Estimates, from a fitted model

Columns: ML-estimated Debye temperature [kelvin]; ML-estimated atomic volume Ω [Å³]
La3Au4Sn4 [Immm]: 211 24.5
RbZnP: 281 26.5
Nb3SSb5: 321 21.4
Cr0.08Ce0.92Ni1.72As2: 294 16.91
Tl2ReSnSe4 [C2/c]: 128 27.5
GeBi3.6In0.4Se7: 175 27.1
FeCo7: 443 11.25
SrSi4Co: 473 17.09
Cu0.27Pd0.73: 292 14.04
La2PdN: 225 22.0
Na2YbNiF7: 373 12.71
Sm2Pt2O7: 414 12.45
Mn2Sb0.97Si0.03 [P4/nmm]: 226 17.85
PtGeTe3: 185 27.1
Ag10Ge5Zn3S18: 242 21.5
DyCuGe [Pnma]: 342 18.74
NiMoP2: 528 13.30
HfIr2 [Fd-3m]: 289 16.35
Cu0.9Fe0.1: 333 11.94
Sb2Nb3S6: 302 20.4
MgB6Sn5.1Ge0.9: 410 15.95
Hf3B6Ge3Pd6Ru4: 335 12.84
Pd0.12Rh0.88: 449 13.88
Ca3Ru2S7: 295 20.9